Calculated results with some random noise added

ferroelectric orthorhombic hafnia, fluorine–lanthanum complex (F_O–La_Hf) by approximate HSE06 => pairing energy (positive = bound) for F_O (q = +1) + La_Hf (q = -1) -> (F_O-La_Hf) (q = 0) 0.25 eV
bixbyite indium(III) oxide, carbon–magnesium complex (C_O–Mg_In) by approximate HSE06 (remark: C_O–Mg_In(+3) has rearranged away from the named sites) => pairing energy (positive = bound) for neutral pair from neutral constituents 3.27 eV
zinc-blende SiGe (space group F-43m), boron–vacancy complex (B_Si–V_Si), ordered alloy structure by approximate HSE06 (remark: B_Si–v_Si(+1) can rearrange into a lower defect; B_Si–v_Si can rearrange into a lower defect) => charge-state transition level (+/0) referenced to the VBM 0.48 eV
quartz (silicon dioxide) (space group P3_221), hafnium–nitrogen complex (Hf_Si–N_O) by approximate HSE06 (remark: the host may rearrange around Hf_Si–N_O(+4); Hf_Si–N_O(+4) may not be converged) => pairing energy (positive = bound) for E_F at the VBM 2.09 eV
diamond (carbon), magnesium–nitrogen complex (Mg_C–N_C) by approximate HSE06 => charge-state transition level (0/-) under the CBM 3.41 eV
w-aluminum nitride, calcium–sulfur complex (Ca_Al–S_N) by approximate HSE06 => pairing energy (positive = bound) for Ca_Al (q = 0) + S_N (q = +1) -> (Ca_Al-S_N) (q = +1) 0.24 eV
yttrium oxyfluoride (space group R-3m), Ta_i diffusion, rhombohedral, q=+2, unpaired electrons: 1 by approximate HSE06 (remark: In r2SCAN the search met a form with two or more host atoms on other elements' sites, 2.2 eV under the path's top) => E_m in the (0 0 1) plane 3.85 eV
3C-SiC (space group F-43m), Al on Si's site next to C on Si's site by approximate HSE06 => pairing energy (positive = bound) for Al_Si (q = -1) + C_Si (q = 0) -> (Al_Si-C_Si) (q = -1) 0.39 eV